None of the values below was calculated or measured; each is a machine-learned estimate of what the named method would yield. Some random noise has been added.

In the ML-estimated r²SCAN description of a film of tin(100) on hafnium nitride (001) (rock salt structure) with nitrogen at 8.9 atoms per nm² at the interface (remark: not checked against measurements), the interfacial work of separation is 1.08 J/m^2.
The value we adopt for the ML-estimated r2SCAN+rVV10 relaxed separation energy per unit area of the copper(111)/B-terminated tantalum diboride (0001) (aluminium diboride structure) stack with a sheet density of 6.7e14 phosphorus atoms per cm² between the layers (remark: this method has passed no lab check, and failed one on pairs that react) is 1.6 J/m^2.
Our ML-estimated r2SCAN+rVV10 estimate of the relaxed work of separation (impurity left on the energetically preferred surface) for an interface holding an amount of oxygen equivalent to 0.25 ML between iridium(001) and lanthanum aluminate (11-20) (rhombohedral perovskite structure) (remark: this method failed a lab check: a work of adhesion's change between two substrates) is about 2.3 J/m^2.
For a system consisting of titanium nitride (001) on nickel germanide (210) (MnP structure) with nitrogen at a coverage of 0.29 ML between them (remark: not checked against measurements), the ML-estimated r²SCAN relaxed interfacial work of separation is 1.3 J/m^2.
What does ML-estimated r2SCAN+rVV10 give for the work of separation (relaxed separated slabs minus the joined interface, per unit area, with the impurity on its preferred side) of cobalt monosilicide (110) (FeSi structure) coated with gold(001), with a sheet density of 1.1e15 fluorine atoms per cm² at the boundary (remark: this method has passed no lab check, and failed one on pairs that react)? 0.4 J/m^2.
The ML-estimated r2SCAN+rVV10 relaxed separation energy per unit area for the rhodium(111)/lanthanum phosphate (010) (monazite structure) stack with hydrogen at 10.4 atoms per nm² between the layers (remark: this method failed a lab check: a work of adhesion's change between two substrates) is about 0.57 J/m^2.
If you need the film-substrate work of separation (including relaxation, with the impurity remaining on the surface where it is more stable) for a layer of palladium(111) on a substrate of Al-terminated lithium aluminate (101) (γ-LiAlO2 structure) with 13.2 atoms/nm² of carbon sandwiched between them (remark: this method failed a lab check: a work of adhesion's change between two substrates), ML-estimated r2SCAN+rVV10 gives 0.7 J/m^2.
Density functional theory with ML-estimated r²SCAN puts the interfacial work of separation (both surfaces relaxed, impurity retained by the one that binds it more strongly) for cobalt(0001) in contact with Ti-terminated pentatitanium trisilicide (0001) (Mn5Si3 structure) across an interface containing 12.5 atoms/nm² of oxygen (remark: not checked against measurements) at 1.6 J/m^2.
At the ML-estimated r²SCAN level, the relaxed separation energy per unit area for the copper(111)/vanadium monoboride (101) (CrB structure) junction incorporating chlorine at 10.4 atoms per nm² (remark: not checked against measurements) is about 0.5 J/m^2.
Going by ML-estimated r²SCAN, the work of separation for an interface holding 8.0e14 atoms/cm² of fluorine between barium(110) and B-terminated vanadium diboride (0001) (aluminium diboride structure) (remark: not checked against measurements) should be 2.36 J/m^2.
For the relaxed separation energy per unit area for the antimony(0001)/tantalum pentoxide (100) (B-type pentoxide structure) junction incorporating oxygen at an areal density of 8.4 nm^-2 (remark: not checked against measurements), the ML-estimated r²SCAN value is about 0.01 J/m^2.
Using ML-estimated r2SCAN+rVV10, we find that the relaxed separation work (lower of the values for leaving the impurity on the film or on the substrate) for the cadmium(0001)/zirconia(111) (baddeleyite structure) interface after the addition of aluminum at a dose of 6.1e14 cm^-2 (remark: this method failed a lab check: a work of adhesion's change between two substrates) is 1.3 J/m^2.
Property: film-substrate work of separation (including relaxation, with the impurity remaining on the surface where it is more stable); system: a layer of silver(111) on a substrate of Hf-terminated hafnium diboride (0001) (aluminium diboride structure) with fluorine at an areal density of 11.8 nm^-2 sandwiched between them (remark: not checked against measurements); ML-estimated r²SCAN value: 0.21 J/m^2.
[ML-estimated r²SCAN] The work of adhesion (energy per area to part the interface into relaxed surfaces, leaving the impurity where the energy is lower) for CuZn(110) in contact with hafnium oxide (111) (baddeleyite structure) across an interface containing 4.1e14 chlorine atoms per square centimetre (remark: not checked against measurements) is about 0.3 J/m^2.
Entry for the gold(111)/V-terminated SrVO3(001) (cubic perovskite structure) boundary decorated with 0.83 ML of boron (remark: not checked against measurements): ML-estimated r²SCAN relaxed adhesion energy (work per area to split the interface, minimized over which surface keeps the impurity) = 1.5 J/m^2.
Within the ML-estimated r2SCAN+rVV10 approximation, the relaxed work of separation (cost per unit area of detaching the film, with the impurity on the more favourable face) for yttrium fluoride (010) (β-YF3 structure) covered first with 0.46 ML of hydrogen and then with titanium nitride (001) (remark: this method failed a lab check: a work of adhesion's change between two substrates) takes the value about 0.49 J/m^2.
The table lists the ML-estimated r2SCAN+rVV10 separation energy per unit area (after relaxation, impurity kept on the side that minimizes the energy) for lead(001) in contact with Ta-terminated tantalum diboride (0001) (aluminium diboride structure) across an interface containing oxygen at 1.50 monolayer coverage (remark: this method has passed no lab check, and failed one on pairs that react) as 0.79 J/m^2.
